Compound & Symmetry & Case & Method & Remark & Result \\
\hline
(102) N$_3$Ge surface & Pmma & - & ML-r2SCAN & - & work function 4.85 eV \\
Ba$_{12}$Ce$_2$Zr$_4$Ta$_6$O$_{39}$ & R3m & - & ML-r2SCAN & - & mean electron mass 34 electron masses \\
MgH$_4$C$_4$O$_4$ & Pm & - & ML-r2SCAN & - & shear modulus 15.1 GPa \\
amorphous SiO2/HfO2 with an oxide layer of 75% B and 25% Nd & - & - & ML-r2SCAN & a learned potential made the glass; this method failed a lab check; the HfO2 is largely crystalline & threshold shift -0.312 V \\
Rh & Fm-3m & dilute Ge solute & ML-r2SCAN & - & heat of solution from its element -0.80 eV \\
Zn0.0625Mg0.9375S0.625Se0.125Te0.25/InP on InAs0.4375P0.5625(110) & - & - & ML-HSE06 + SOC & this method failed a lab check & electron barrier from the first layer into the second -0.84 eV \\
MgMnRuPb & F$\bar{4}$3m & - & ML-r2SCAN & - & predicted band gap 0.00 eV \\
Hf$_2$CuAl$_9$ & Cmcm & - & ML-r2SCAN & - & bulk modulus 110 GPa \\
K$_2$B$_2$SbAu$_3$Se$_7$S & P$\bar{1}$ & - & ML-r2SCAN+rVV10 & - & mean electron mass 0.62 electron masses \\
KNaLaAg(AlO3)2 & P3m1 & temperature: 300 & ML-r2SCAN & - & mean lattice thermal conductivity with one isotope of each element at 300 K by the Boltzmann equation in r2SCAN 3.6 W/(m K) \\
melt-quenched amorphous Sb$_{0.43}$Se$_{0.41}$Si$_{0.08}$In$_{0.08}$ & - & - & ML-r2SCAN+rVV10 & a learned potential made the glass & Young's modulus 25.0 GPa \\
ErGa3 on GaN(10-10) & - & - & ML-r2SCAN with HSE06 band edges & this method failed a lab check; 4f levels left out & electron barrier 0.78 eV \\
CdAgSeF & Pma2 & - & ML-r2SCAN & - & bulk modulus 53 GPa \\
(22$\bar{3}$) SmAlGe surface & Cm & - & ML-r2SCAN & - & surface energy 1.08 J/m² \\
Sr$_7$Al$_2$Se$_9$ & P2$_1$/m & - & ML-r2SCAN+rVV10 & - & hole mass 2.00 m_e \\
Ra$_{12}$Po$_2$Bi$_3$As$_3$Cl$_8$ & Pnma & - & ML-r2SCAN+rVV10 & - & mean electron mass 0.49 electron masses \\